A machine-learned model estimated all of the following values to approximate the stated functional; they are not calculations or measurements. Some random noise has been added.

Evaluating the work of separation (relaxed separated slabs minus the joined interface, per unit area, with the impurity on its preferred side) for the Rh(001)/B-ended aluminium diboride-type NbB2(0001) interface with 6.0 atoms/nm² of Cr (remark: not checked against measurements) with ML-estimated r2SCAN gives 3.4 J/m2.
The ML-estimated r2SCAN+rVV10 prediction for the film-substrate work of separation (including relaxation, with the impurity remaining on the surface where it is more stable) of the Pt(001)/rock salt-type MgO(110) interface after the addition of C at 0.45 monolayer coverage (remark: this method failed a lab check: a work of adhesion's change between two substrates) is 2.0 J/m².
At the ML-estimated r2SCAN+rVV10 level, the relaxed adhesion energy (work per area to split the interface, minimized over which surface keeps the impurity) for the Sb(0001)/rock salt-type NaCl(001) junction incorporating Cl at 5.6 atoms per nm² (remark: this method failed a lab check: a work of adhesion's change between two substrates) is 0.2 J/m².
Estimated relaxed separation work for Bi(0001) in contact with TiSi2(010) (C49 structure) across an interface containing C at a coverage of 0.86 ML (remark: this method has passed no lab check, and failed one on pairs that react) (ML-estimated r2SCAN+rVV10): 0.7 J/m2.
The value we adopt for the ML-estimated r2SCAN film-substrate work of separation (including relaxation, with the impurity remaining on the surface where it is more stable) of a film of Bi(0001) on Fe2P-type Pd2Si(0001) with 4.2e14 atoms/cm² of O at the interface (remark: not checked against measurements) is 0.47 J/m².
The value we adopt for the ML-estimated r2SCAN+rVV10 work of adhesion (energy per area to part the interface into relaxed surfaces, leaving the impurity where the energy is lower) of an interface holding 0.12 ML of H between Au(001) and ReB2(10-10) (rhenium diboride structure) (remark: this method has passed no lab check, and failed one on pairs that react) is 3.01 J/m2.
The entry for Ir(111) in contact with spinel-type ZnAl2O4(001) across an interface containing C at an areal density of 13.8 nm^-2 (remark: not checked against measurements) records the ML-estimated r2SCAN work of separation (relaxed, with the impurity staying on whichever surface gives the lower energy) as 0.7 J/m².
For the relaxed adhesion energy (work per area to split the interface, minimized over which surface keeps the impurity) for TaN(110) (rock salt structure) covered first with F at 12.2 atoms per nm² and then with W(110) (remark: this method has passed no lab check, and failed one on pairs that react), the ML-estimated r2SCAN+rVV10 value is 0.5 J/m2.
Method: ML-estimated r2SCAN+rVV10; property: relaxed work of separation; structure: the W(110)/WC-ended W2C(110) (ζ-Fe2N structure) boundary decorated with 0.18 ML of O (remark: this method has passed no lab check, and failed one on pairs that react); value: 4.1 J/m2.
The work of separation obtained with ML-estimated r2SCAN+rVV10 for an interface holding 2.7e14 atoms/cm² of F between In(101) and ZrSi2(001) (C49 structure) (remark: this method has passed no lab check, and failed one on pairs that react) is 1.07 J/m2.
In the case of Au(111) in contact with rutile-type RuO2(101) across an interface containing an amount of Cl equivalent to 0.62 ML (remark: this method has passed no lab check, and failed one on pairs that react), the relaxed adhesion energy (work per area to split the interface, minimized over which surface keeps the impurity) from ML-estimated r2SCAN+rVV10 is 0.94 J/m2.
For a system consisting of a film of Re(0001) on VB(111) (CrB structure) with 13.3 atoms of Cl per square nanometre at the interface (remark: not checked against measurements), the ML-estimated r2SCAN relaxed work of separation (cost per unit area of detaching the film, with the impurity on the more favourable face) is 2.1 J/m2.
For the TiN(001)-on-CrB-type VB(111) interface carrying Cr at 0.29 monolayer coverage (remark: not checked against measurements), ML-estimated r2SCAN gives the separation energy per unit area (after relaxation, impurity kept on the side that minimizes the energy) as about 2.0 J/m².
For the relaxed work of separation (cost per unit area of detaching the film, with the impurity on the more favourable face) of the Ru(0001)/Ta2C(01-12) (anti-CdI2 structure) interface with Cr at an areal density of 7.7 nm^-2 (remark: not checked against measurements), ML-estimated r2SCAN yields about 4.9 J/m2.
For the relaxed work of separation (impurity left on the energetically preferred surface) for Hf(0001)/Ta2C(01-11) (anti-CdI2 structure) with 9.6 atoms of C per square nanometre between film and substrate (remark: this method has passed no lab check, and failed one on pairs that react), the ML-estimated r2SCAN+rVV10 value is 3.8 J/m2.
If ML-estimated r2SCAN+rVV10 is used for a layer of Sn(100) on a substrate of TiSi(001) (FeB structure) with 1 ML of F sandwiched between them (remark: this method has passed no lab check, and failed one on pairs that react), the resulting relaxed film-substrate work of separation is 0.5 J/m2.
For a layer of Ce(111) on a substrate of rock salt-type ZrC(001) with 1.8 atoms of N per square nanometre sandwiched between them (remark: not checked against measurements), the ML-estimated r2SCAN separation energy per unit area (after relaxation, impurity kept on the side that minimizes the energy) is about 2.30 J/m2.
The ML-estimated r2SCAN+rVV10 relaxed interfacial work of separation for a film of Co(0001) on N-ended δ-MoN-type MoN(11-20) with Cr at an areal density of 3.6 nm^-2 at the interface (remark: this method has passed no lab check, and failed one on pairs that react) is about 2.7 J/m².
